Rough figures, taken from calculations and perturbed at random.

Approximate HSE06 puts the transition level ε(0/2-) measured down from the CBM for Al on Hf's site next to interstitial H in HfZrO4 (Pc, an ordered alloy) at about 1.13 eV.
Approximate HSE06 transition level ε(2+/+) measured down from the CBM for Sc on Hf's site next to Y on Hf's site in monoclinic HfO2 (P21/c) (remark: the host may rearrange around Sc_Hf–Y_Hf(+2); the host may rearrange around Sc_Hf–Y_Hf(+1)): 5.0 eV.
Approximate r²SCAN puts the impurity transfer energy from bulk GaAs to bulk Al$_{0.25}$Ga$_{0.75}$As for substitutional Cd on the Al or Ga site at the Al$_{0.25}$Ga$_{0.75}$As/GaAs(001) heterointerface (at a coverage of 1.56 × 10¹⁴ atoms cm⁻²) at -0.04 eV.
In this work, the E$_{bind}$ ($\mathrm{Cl_{Se}}^{+}$ + $\mathrm{P_{Se}}^{-}$ -> ($\mathrm{Cl_{Se}}$–$\mathrm{P_{Se}}$)$^{0}$, energy cost of separating the pair) for Cl on the Se site paired with P on the Se site in 2H-tungsten diselenide at the approximate r²SCAN level is about 0.1 eV.
Within the approximate r²SCAN approximation, the migration barrier for 3D percolation for diffusion of O-site Cl via O vacancies in bixbyite indium(III) oxide (q=+3) takes the value 2.70 eV.
In this work, the metastable transition level ε(5-/6-) measured down from the CBM for B on the Be site paired with Li on the Be site in wurtzite beryllium oxide (P6$_3$mc, no. 186) (remark: B_Be–Li_Be(-6) can rearrange into a lower defect; some electrons of B_Be–Li_Be(-6) may be the host's own; B_Be–Li_Be(-6) may not be converged) at the approximate HSE06 level is about 0.3 eV.
With the approximate HSE06+SOC functional, the conduction band step from GaAs to Hg$_{0.5}$Zn$_{0.5}$S for the GaAs/Hg$_x$Zn$_{1-x}$S (x = 0.5) heterojunction, coherently strained to (110)-oriented GaAs (remark: this method failed a lab check: barrier for electrons) works out to about -0.8 eV.
Here the metastable transition level ε(5+/4+) measured down from the CBM for N on the O site paired with an interstitial H atom in hafnia (Pca2$_1$, no. 29) is given by approximate HSE06 as about 5.61 eV.
The approximate r²SCAN result for the upper bound on the 3D migration barrier of interstitial H diffusion in α-quartz silica (q=-1) is 0.9 eV.
The approximate HSE06 number for the migration barrier for 3D percolation of diffusion of N-site S via N vacancies in zinc-blende boron nitride (q=+2) is about 7.19 eV.
For reference, the approximate r²SCAN upper bound on the 3D migration barrier for Cr migration by the vacancy mechanism in TaN (P-6m2, WC-type, on Ta's site, paired with a vacancy of Ta) is 4.7 eV.
With the approximate r²SCAN functional, the transition level ε(+/0) measured from the VBM for Si on the Hf site paired with Zr on the Hf site in monoclinic hafnia works out to about -0.1 eV.
Note on the In$_{0.1875}$Al$_{0.375}$Ga$_{0.4375}$P/GaAs heterojunction, coherently strained to (001)-oriented GaAs: conduction band step from In$_{0.1875}$Al$_{0.375}$Ga$_{0.4375}$P to GaAs with approximate HSE06+SOC is -0.06 eV.
For substitutional O on the As or P site at the In$_{0.5}$Ga$_{0.5}$As/InP(001) heterointerface (at a coverage of 0.72 × 10¹⁴ atoms cm⁻²), the approximate r²SCAN impurity segregation energy (interface minus bulk InP) is about -0.07 eV.
We report the approximate r²SCAN transition level ε(-/3-) measured from the VBM for B on Be's site in wurtzite BeO (P63mc) as about 7.68 eV.
The approximate HSE06 result for the migration energy in the (0 0 1) plane of interstitial Sn diffusion in gallium nitride (q=+4) (remark: In r2SCAN a form with the displaced host atom further from the guest, or the host further rearranged, lies up to 0.5 eV below the lowest compact form) is 1.74 eV.
Checked the approximate HSE06 metastable transition level ε(2+/+) measured down from the CBM for a vacancy of N next to interstitial H in wurtzite AlN (P63mc) (remark: the atom fills the vacancy) and got 2.43 eV.
